Provenance: each value below was estimated by a machine-learned model emulating the named method, and none was calculated or measured. Some random noise has been added.

The interface segregation energy (lowest-energy interface site minus semiconductor bulk site) for one Se atom in place of a host Si atom at the junction of Cr3Si and Si(001) (remark: an idealized interface), according to ML-r2SCAN, is -1.8 eV.
Turning to the amorphous Al0.7Ca0.3O1.35/SiGe3(001) interface with interstitial Cl (remark: an idealized interface; a learned potential made the glass), the ML-r2SCAN bulk-to-interface transfer energy (dopant energy at the best interface site minus that in the semiconductor) amounts to -2.58 eV.
At the ML-r2SCAN level, the best-site segregation energy for an extra Ag atom between lattice sites located at the Si(110)/Ni2Ge (Co2Si type) boundary (remark: an idealized interface) is -1.59 eV.
Entry for Zr at an interstitial site at the buried interface of HfGe-covered Si(110) (remark: an idealized interface): ML-r2SCAN segregation energy per dopant atom = about -2.77 eV.
